Estimates, from a fitted model

For each compound: ML-estimated highest zone-centre phonon frequency [cm-1]; ML-estimated volume per atom [Å³]; ML-estimated thermal conductivity [W/(m K)]; ML-estimated formation enthalpy [eV/atom]
C2O2N0.95Cl0.05I 2433 20.1 2.75 -0.32
Sm3PO3 492 17.99 2.27 -3.22
Ga0.91Ge0.09 (Fd-3m, #227) 201 18.41 28.9 -0.05
PrMn4Cu3O12 641 9.73 4.31 -1.84
CsSi2Rh 520 27.0 8.5 -0.40
Hg0.83Ba0.17Se 205 28.3 0.333 -0.58
BAu3O6 1003 12.51 9.0 -0.66
KYbO2 506 15.27 4.29 -3.01
Mg0.9Cd0.1S (F-43m) 351 18.69 3.16 -1.62
Ba3Ge2S6 394 27.0 1.11 -1.62
DyH3Se3 2142 18.21 1.52 -0.79
Pr4Sm6Re3Ni2O23 728 13.15 1.67 -3.03